Crystal  Space group  Case  Functional  Result
CSc₃Se₂  C2/m  neutral V(Se) defect, in the selenium-rich limit  ML-r2SCAN  ΔEf 4.26 eV
CaFeH₈Mg₂  P3̄m1  -  ML-r2SCAN  electron effective mass 0.79 m_0